Estimated by a model fitted to DFT

P-3m1 Nd2O2Se(0001) on Pnma Ca2Ge(001); ML-predicted r²SCAN+rVV10; work of separation per unit area: 0.85 J/m2
Fd3̄m Ge(100) on top of I4̄2m Cu₂CdGeSe₄(001); ML-predicted r²SCAN+rVV10; work of separation per unit area: 0.73 J/m2
P2₁/c MoO₂(010) on top of Pnma InSbS₃(001); ML-predicted r²SCAN+rVV10 (remark: this method failed a lab check: work of separation); work of separation per unit area: 0.25 J/m2
P63/mcm Y5Ge3(10-10) on P6/mmm HfB2(10-11); ML-predicted r²SCAN+rVV10; work of separation per unit area: 3.23 J/m2
Cr(110) on MgTiO3(0001) (ilmenite structure); ML-predicted r²SCAN+rVV10 (remark: this method failed a lab check: a work of adhesion's change between two substrates); interface separation energy: 1.01 J/m2
Immm V₃B₄(001) on top of Pnma IrGe(001); ML-predicted r²SCAN+rVV10; work of separation per unit area: 4.3 J/m2
Ce(001) on TiAl-ended Ti3AlC(001) (antiperovskite structure); ML-predicted r²SCAN+rVV10 (remark: this method has passed no lab check, and failed one on pairs that react); interface separation energy: 2.4 J/m2
P6₃/mmc Na₃Sb(101̄0) on top of P3̄m1 Tm₂O₂S(0001); ML-predicted r²SCAN+rVV10; work of separation per unit area: 0.58 J/m2
Pmn2₁ TaIrTe₄(001) on top of P4/mmm CoPt(100); ML-predicted r²SCAN+rVV10; work of separation per unit area: 1.63 J/m2
I4/mmm In(101) on top of R3̄m Sb₂Te₂Se(0001); ML-predicted r²SCAN+rVV10 (remark: this method failed a lab check: work of separation); work of separation per unit area: 0.43 J/m2
Fm3̄m K₂O(110) on top of F4̄3m TaRuSb(110); ML-predicted r²SCAN+rVV10; work of separation per unit area: 2.47 J/m2
Pm3̄m MgAu(111) on top of R3̄m Ba₂PCl(011̄2); ML-predicted r²SCAN+rVV10 (remark: this method failed a lab check: work of separation); work of separation per unit area: 1.03 J/m2
Ce(111) on N-ended Ti3AlN(111) (antiperovskite structure); ML-predicted r²SCAN+rVV10 (remark: this method has passed no lab check, and failed one on pairs that react); interface separation energy: 3 J/m2
Pm3̄m LaCd(100) on top of Im3̄m Fe(110); ML-predicted r²SCAN+rVV10; work of separation per unit area: 2.86 J/m2
P1̄ HfZrO₄(101) [baddeleyite (-101)] on top of P2₁/c BaO₂H₂(001); ML-predicted r²SCAN+rVV10; work of separation per unit area: 1.5 J/m2
CuZn(110) on a Ti-ended 211 MAX-type Ti₂AlN(0001) substrate; ML-predicted r²SCAN+rVV10 (remark: this method has passed no lab check, and failed one on pairs that react); interface separation energy: 4.18 J/m2
Fm-3m Rb2SnCl6(111) on P42/nmc ZrO2(101); ML-predicted r²SCAN+rVV10; work of separation per unit area: 0.44 J/m2
P63/mmc Er(0001) on Im-3m Ta(110); ML-predicted r²SCAN+rVV10; work of separation per unit area: 3.43 J/m2
Fm3̄m ZrO₂(111) on top of R3̄m KPrS₂(101̄4); ML-predicted r²SCAN+rVV10; work of separation per unit area: 0.55 J/m2
Pmna PdP₂O₆(010) on top of Pnma Ca₂SiO₄(100); ML-predicted r²SCAN+rVV10; work of separation per unit area: 0.54 J/m2
Fm3̄m TbAs(100) on top of Fm3̄m Rh(100); ML-predicted r²SCAN+rVV10; work of separation per unit area: 3.16 J/m2
Fm-3m ScAs(100) on C2/m CoGe(110); ML-predicted r²SCAN+rVV10; work of separation per unit area: 1.96 J/m2
Pmmn Cu₃Sn(001) on top of P6₃/mmc Cd(101̄0); ML-predicted r²SCAN+rVV10; work of separation per unit area: 1.51 J/m2
P6̄m2 WC(101̄0) on top of R3̄m RbHoSe₂(112̄0); ML-predicted r²SCAN+rVV10 (remark: this method failed a lab check: work of separation); work of separation per unit area: 1.06 J/m2
Ccce AuSn₄(010) on top of Pnnm PtGe₂(101); ML-predicted r²SCAN+rVV10; work of separation per unit area: 1.49 J/m2
Cmcm ScSi(111) on top of Pnma PtSi(101); ML-predicted r²SCAN+rVV10; work of separation per unit area: 2.87 J/m2
P6/mmm NbAu₂(112̄0) on top of Pnma LaAsTe(001); ML-predicted r²SCAN+rVV10 (remark: this method failed a lab check: work of separation); work of separation per unit area: 1.94 J/m2
Pm3̄m TmMg(100) on top of Im3̄m Li(100); ML-predicted r²SCAN+rVV10; work of separation per unit area: 1.46 J/m2
I41md NbAs(001) on Fd-3m LaMg2(100); ML-predicted r²SCAN+rVV10; work of separation per unit area: 2.87 J/m2
P6₃/mmc Ta₂GaC(0001) on top of Fd3̄m HfW₂(111); ML-predicted r²SCAN+rVV10; work of separation per unit area: 6.64 J/m2
P2₁/m HfSe₃(101̄) on top of Cmcm NaAlF₄(010); ML-predicted r²SCAN+rVV10; work of separation per unit area: 0.28 J/m2
Fm-3m Rb2SnCl6(110) on R3m Sb2TeSe2(0001); ML-predicted r²SCAN+rVV10; work of separation per unit area: 0.19 J/m2